Calculated results with some random noise added

* monoclinic HfO<sub>2</sub>, S substitutional on O next to a Zr substitutional on Hf: approximate HSE06 (remark: S_O–Zr_Hf(+6) has rearranged away from the named sites; S_O–Zr_Hf(+6) may not be converged) transition level above valence band (+6/+4) 0.47 eV
* alpha-GaN, O substitutional on N next to a missing N atom: approximate HSE06 binding energy (positive if they attract) (between neutral defects) 1.72 eV
* w-AlN, Ca substitutional on Al next to a Ca substitutional on Al: approximate HSE06 binding energy (positive if they attract) (Ca_Al(-1) + Ca_Al(-1) → Ca_Al–Ca_Al(-2)) -0.9 eV
* 3C-SiC, B substitutional on C next to an O substitutional on C: approximate HSE06 binding energy (positive if they attract) (Fermi level at mid-gap) 1.03 eV
* α-Al2O3 (R-3c), Ga on Al's site next to a vacancy of O: approximate HSE06 transition level above valence band (+2/0) 2.98 eV
* monoclinic Ga<sub>2</sub>O<sub>3</sub>, Mg substitutional on Ga next to a missing Ga atom: approximate HSE06 (remark: Mg_Ga–v_Ga(-3) may not be converged; Mg_Ga–v_Ga can rearrange into a lower defect; the host may rearrange around v_Ga(-2); v_Ga can rearrange into a lower defect) binding energy (positive if they attract) (Mg_Ga(-1) + v_Ga(-2) → Mg_Ga–v_Ga(-3)) -0.39 eV